SnSr<sub>4</sub>P<sub>4</sub> (P-1) was studied in ML-DFT (r2SCAN), where its κ<sub>L</sub>,min equals 0.567 W/m·K. Within ML-r2SCAN+rVV10, LiAuTeSe3 (Pnma) is found to have a κ<sub>L</sub>,min of 0.395 W/m·K. Within ML-DFT (r2SCAN), In<sub>3</sub>CuLa<sub>3</sub>O<sub>8</sub> (P-1) is found to have a κ<sub>L</sub>,min of 0.84 W/m·K. Within ML-DFT (r2SCAN), Ho<sub>9</sub>Gd<sub>6</sub>Eu<sub>25</sub>As<sub>40</sub> (R-3m) (remark: probably metallic, and in good metals electrons carry most of the heat) is found to have a κ<sub>L</sub>,min of 0.533 W/m·K. ErMg<sub>2</sub>AgGeIr (R3m) was studied in ML-DFT (r2SCAN) (remark: probably metallic, and in good metals electrons carry most of the heat), where its κ<sub>L</sub>,min equals 0.667 W/m·K. AlMg<sub>4</sub>Y<sub>5</sub> (P4/mmm) was studied in ML-DFT (r2SCAN) (remark: probably metallic, and in good metals electrons carry most of the heat), where its κ<sub>L</sub>,min equals 0.662 W/m·K. Within ML-DFT (r2SCAN), Sc<sub>4</sub>IrCr<sub>3</sub> (I4/mmm) (remark: probably metallic, and in good metals electrons carry most of the heat) is found to have a κ<sub>L</sub>,min of 0.91 W/m·K. PdBi<sub>2</sub>Y<sub>4</sub>P (P2/m) was studied in ML-r2SCAN+rVV10 (remark: probably metallic, and in good metals electrons carry most of the heat), where its κ<sub>L</sub>,min equals 0.532 W/m·K. Cl<sub>4</sub>Au<sub>3</sub>Cr (I4/mmm) was studied in ML-DFT (r2SCAN), where its κ<sub>L</sub>,min equals 0.328 W/m·K. Mg<sub>5</sub>BaSb<sub>4</sub> (P-3m1) was studied in ML-r2SCAN+rVV10, where its κ<sub>L</sub>,min equals 0.499 W/m·K. Within ML-DFT (r2SCAN), InAu<sub>2</sub>YGe<sub>2</sub> (P-3m1) (remark: probably metallic, and in good metals electrons carry most of the heat) is found to have a κ<sub>L</sub>,min of 0.468 W/m·K. Within ML-DFT (r2SCAN), Au<sub>3</sub>RhPt<sub>2</sub>Hf<sub>6</sub> (Cm) (remark: probably metallic, and in good metals electrons carry most of the heat) is found to have a κ<sub>L</sub>,min of 0.593 W/m·K. GePdAs (Pnma) was studied in ML-DFT (r2SCAN) (remark: probably metallic, and in good metals electrons carry most of the heat), where its κ<sub>L</sub>,min equals 0.742 W/m·K. Be<sub>26</sub>GeS<sub>27</sub> (F-43m) was studied in ML-DFT (r2SCAN), where its κ<sub>L</sub>,min equals 1.70 W/m·K. Within ML-DFT (r2SCAN), ZnCo<sub>4</sub> (I4/m) (remark: probably metallic, and in good metals electrons carry most of the heat) is found to have a κ<sub>L</sub>,min of 1.24 W/m·K. Cs<sub>2</sub>SrO<sub>2</sub> (I4<sub>1</sub>/amd) was studied in ML-DFT (r2SCAN), where its κ<sub>L</sub>,min equals 0.355 W/m·K. MnZrGe (P-62m) was studied in ML-DFT (r2SCAN) (remark: probably metallic, and in good metals electrons carry most of the heat), where its κ<sub>L</sub>,min equals 1.04 W/m·K. MgGd<sub>3</sub>O (Pm-3m) was studied in ML-DFT (r2SCAN) (remark: probably metallic, and in good metals electrons carry most of the heat), where its κ<sub>L</sub>,min equals 0.595 W/m·K. GaAl<sub>2</sub>Mg<sub>8</sub> (C2/m) was studied in ML-DFT (r2SCAN) (remark: probably metallic, and in good metals electrons carry most of the heat), where its κ<sub>L</sub>,min equals 0.87 W/m·K. SnIrMn<sub>2</sub> (Im-3) was studied in ML-DFT (r2SCAN) (remark: probably metallic, and in good metals electrons carry most of the heat), where its κ<sub>L</sub>,min equals 0.784 W/m·K. Ru<sub>3</sub>Re (P6<sub>3</sub>/mmc) was studied in ML-DFT (r2SCAN) (remark: probably metallic, and in good metals electrons carry most of the heat), where its κ<sub>L</sub>,min equals 1.38 W/m·K. Within ML-DFT (r2SCAN), NbLi<sub>7</sub>O<sub>6</sub> (R3) is found to have a κ<sub>L</sub>,min of 2.15 W/m·K. NiMgAgF<sub>6</sub> (C2/c) was studied in ML-r2SCAN+U, where its κ<sub>L</sub>,min equals 1.04 W/m·K. Mn<sub>6</sub>YbGe<sub>6</sub> (P6/mmm) was studied in ML-DFT (r2SCAN) (remark: probably metallic, and in good metals electrons carry most of the heat), where its κ<sub>L</sub>,min equals 1.15 W/m·K. Within ML-DFT (r2SCAN), BeCu<sub>4</sub> (I4/mmm) (remark: probably metallic, and in good metals electrons carry most of the heat) is found to have a κ<sub>L</sub>,min of 1.22 W/m·K. SnGa<sub>8</sub>Zn<sub>3</sub>Ca<sub>8</sub> (Immm) was studied in ML-DFT (r2SCAN) (remark: probably metallic, and in good metals electrons carry most of the heat), where its κ<sub>L</sub>,min equals 0.707 W/m·K. Within ML-DFT (r2SCAN), Ru2In (I4/mcm) (remark: probably metallic, and in good metals electrons carry most of the heat) is found to have a κ<sub>L</sub>,min of 0.90 W/m·K. Within ML-DFT (r2SCAN), Ca<sub>5</sub>P<sub>4</sub>Se (I4/m) is found to have a κ<sub>L</sub>,min of 0.90 W/m·K. Mn<sub>2</sub>CoTi (P4/mmm) was studied in ML-DFT (r2SCAN) (remark: probably metallic, and in good metals electrons carry most of the heat), where its κ<sub>L</sub>,min equals 1.28 W/m·K. Sc3Rh4Mg (R-3m) was studied in ML-DFT (r2SCAN) (remark: probably metallic, and in good metals electrons carry most of the heat), where its κ<sub>L</sub>,min equals 1.02 W/m·K. Within ML-DFT (r2SCAN), Sn<sub>2</sub>Mn<sub>9</sub>Zr (P4/mmm) (remark: probably metallic, and in good metals electrons carry most of the heat) is found to have a κ<sub>L</sub>,min of 0.83 W/m·K. Within ML-r2SCAN+U+rVV10, C<sub>2</sub>H<sub>9</sub>CoBrO<sub>7</sub>P<sub>2</sub> (P-1) is found to have a κ<sub>L</sub>,min of 1.06 W/m·K.